Estimated by a model fitted to DFT

P-3m1 Mg3Sb2(0001)/P63mc PbI2(0001) by ML-predicted r2SCAN+rVV10 → ideal work of separation (W_sep) 0.28 J/m^2
Pm-3m NbO(100)/Cmce LaOS(201) by ML-predicted r2SCAN+rVV10 (remark: this method failed a lab check: work of separation) → ideal work of separation (W_sep) 2.3 J/m^2
P63/mmc Zn(0001)/R-3m RbDyS2(10-11) by ML-predicted r2SCAN+rVV10 (remark: this method failed a lab check: work of separation) → ideal work of separation (W_sep) 0.57 J/m^2
Fm-3m Th(110)/P63/mmc Tm(10-11) by ML-predicted r2SCAN+rVV10 → ideal work of separation (W_sep) 2.2 J/m^2